Within ML-r²SCAN+rVV10 with HSE06 band edges, Ni(111) on K-ended KMgF3(001) (cubic perovskite structure) is found to have an electron Schottky barrier of 5.68 eV.

ZrMgCuAg (space group P4mm) was studied in ML-r2SCAN, where its predicted VBM–CBM gap equals 0.00 eV.